In place of calculations or measurements, all entries below give a machine-learned model's estimate of what the named method would yield. Some random noise has been added.

For reference, the ML-HSE06 defect-pair binding energy (all species neutral, positive for attraction) for the Cr interstitial as a nearest neighbour of F at a site normally held by O in ZrO2 is 0.2 eV.
Using ML-HSE06, we find that the binding energy for Cl on the C sublattice and Pt at an interstitial site side by side in 4H-SiC (remark: all defects neutral) is 2.7 eV.
Using ML-HSE06, we find that the neutral-pair binding energy for a complex of the Mg_Si substitutional defect and Ru occupying one Si site at nearest-neighbour separation in 4H-SiC is 0.5 eV.
Note that the ML-HSE06 defect-pair binding energy for a pair of adjacent defects in SrTiO3 comprising Na substituting for Sr and La at a site normally held by Sr (remark: all defects neutral) is about 3.5 eV.
Within ML-HSE06, the binding energy (separated minus paired, all defects neutral) for Br at a site normally held by O as a nearest neighbour of the Cu_Sn substitutional defect in rutile SnO2 comes to 3.6 eV.
If you need the pair dissociation energy (energy needed to split the neutral pair into isolated neutral defects) for a single Ru interstitial taken up by an empty O lattice site in ZrO2, ML-HSE06 gives 2.0 eV.
We consider Nb substituting for Si with substitutional C on the N site as its nearest neighbour in β-Si3N4 (remark: all defects neutral), for which the ML-HSE06 defect-defect binding energy is 4.5 eV.
Next is one Ni atom in an interstitial position as a nearest neighbour of the F_i defect in TiO2 (I41/amd), where ML-HSE06 puts the binding energy (cost of moving the two defects far apart, all species neutral) at 2.88 eV.
Entry for the Hf interstitial immediately neighbouring a single O atom replacing N in GaN (P63mc): ML-HSE06 pair stabilization energy (energy saved by combining two neutral defects into a neutral complex) = 0.36 eV.
ML-HSE06 predicts the defect-defect binding energy for W on the Ca sublattice paired with Y at a site normally held by Ca at nearest-neighbour distance in CaF2 (remark: all defects neutral) to be -0.06 eV.
The defect-pair binding energy (all species neutral, positive for attraction) for Nb occupying one Zn site and vanadium occupying one Zn site in adjacent positions in the zinc-blende ZnS lattice, according to ML-HSE06, is 1.98 eV.
ML-HSE06 predicts the binding energy (cost of moving the two defects far apart, all species neutral) for a complex of an extra Na atom between lattice sites and interstitial Au at nearest-neighbour separation in zinc-blende ZnTe to be 1.28 eV.
In the case of a single Mn atom replacing B in the first coordination shell of a vacancy on the B sublattice in cubic BN, the binding energy (energy released when two neutral defects form a neutral pair) from ML-HSE06 is 2.60 eV.
The ML-HSE06 result for the pairwise binding energy of zinc-blende BAs with a single Sc atom replacing B sitting right next to the B monovacancy (remark: all defects neutral) is about 2.7 eV.
The ML-HSE06 value of the pairing energy (isolated neutral defects minus neutral pair, positive if bound) for the 1NN complex of Ni at an interstitial site with substitutional Bi on the P site in GaP (F-43m) is -0.04 eV.
At the ML-HSE06 level, the binding energy for interstitial Cr adjacent to the As_Al substitutional defect in θ-Al2O3 (remark: all defects neutral) is 2.7 eV.
